Estimated by a model fitted to DFT

Q: What does surrogate HSE06 give for I on O's site next to N on O's site in quartz-type GeO2?
A: The neutral binding energy is 2.72 eV.

Task: estimate the surrogate r2SCAN result for I atom at an interstitial site [+1] in MgO (rock-salt).
Answer: hopping barrier for long-range diffusion 1.72 eV

Task: estimate the ML-estimated HSE06 result for the La_Ti substitutional defect and the Ni-on-Ti substitution on neighbouring sites in rutile TiO2 in P42/mnm.
Answer: binding energy (positive if they attract) (between neutral defects) 0.58 eV

Q: What does surrogate HSE06 give for the Ni_i defect with Si on the Sn sublattice as its nearest neighbour in rutile SnO2 (remark: shallow levels aren't counted)?
A: The thermodynamic charge transition level (+2/+1) from the valence band is 2.07 eV.